# Output of a DFT surrogate for known or invented materials (not simulated directly)

[ML-RPBE] Co3Al (Fm-3m), (110) surface: DFT (RPBE) adsorption energy for O* = -0.3 eV
[ML-RPBE] Cu7 Pd5 (C2/m), (010) surface: CO adsorption energy (RPBE) = -1.3 eV
[an ML model of the study of adsorption in HSE06 (starting from r2SCAN's structures)] Ca3 Si4 Sr2 (P2₁/c), (111̄) surface: hydrogen adsorption energy calculated with the HSE06 hybrid functional = -0.7 eV
[ML-BEEF-vdW, on RPBE's structures] C1 Hf1 P1 Ti1 (R3m), (101̄4) surface: H adsorption energy (BEEF-vdW) = -0.1 eV
[ML-RPBE] Ti2Co3Pt3 (Pmmm), (120) surface: CH₃ adsorption energy (RPBE) = 0.4 eV
[an ML model of the study of adsorption in HSE06 (starting from r2SCAN's structures)] O5 Ti1 W1 (C2/m), (001) surface: hydrogen adsorption energy calculated with the HSE06 hybrid functional = -0.1 eV
[ML-RPBE] C5 Zr7 (C2/m), (001) surface: DFT (RPBE) adsorption energy for H* = -1.3 eV
[ML-RPBE] Sn3CoW2O9 (P63/mmc), (0001) surface: DFT (RPBE) adsorption energy for O* = 1.7 eV
[ML-RPBE] Fe16 Hf6 Si7 (Fm3̄m), (100) surface: DFT (RPBE) adsorption energy for Cl* = -2.3 eV
[ML-RPBE] Co1 Sn2 Zn1 (Immm), (011) surface: DFT (RPBE) adsorption energy for S* = -0.7 eV
[ML-RPBE] MoNiP2 (P63/mmc), (0001) surface: DFT (RPBE) adsorption energy for O* = 0.3 eV
[ML-RPBE] Bi2 Ca2 O5 (Ima2), (010) surface: DFT (RPBE) adsorption energy for C* = 4.3 eV
[ML-RPBE] Cu2 Ga1 Sc3 (P3̄m1), (101̄3) surface: DFT (RPBE) adsorption energy for H* = -0.8 eV
[ML-RPBE] Rh3Tl (P63/mmc), (10-10) surface: OOH adsorption energy (RPBE) = 3.7 eV
[ML-DFT-r2SCAN] Cu3 Rh1 Se4 (P4̄3m), (110) surface: E_ads(H) from r2SCAN = -0.2 eV
[ML-DFT-r2SCAN] Au2 In1 Mg2 (P4/mbm), (100) surface: E_ads(H) from r2SCAN = 0.0 eV